| Crystal | Symmetry | Case | Functional | Remark | Result |
|---|---|---|---|---|---|
| Co(0001) on MoC(10−11) (tungsten carbide structure) | - | - | ML-r²SCAN+rVV10 | this method failed a lab check | interface separation energy 3.94 J m⁻² |
| non-crystalline gallium-arsenic-tellurium-sulfur (13 at.% Ga, 44 at.% As, 30 at.% Te and 13 at.% S) | - | - | ML-r²SCAN+D3 | a learned potential made the glass | E_form -0.07 eV per atom |
| trigonal Ta2HfN3 | #151 | - | ML-DFT (r2SCAN) | - | formation energy per atom -1.46 eV per atom |
| Sc2S3 | C2/m | Ti on Sc's site | ML-r²SCAN with HSE06 band edges | further charges may be stable | E(+/0) - E_VBM 1.40 eV |